Neural-network predictions for real and hypothetical materials.

The (11-22) surface of ZrSc6NbSnTe6 [P-62m] was studied in ML-RPBE, where its RPBE ΔE_ads(*C) equals 1.76 eV.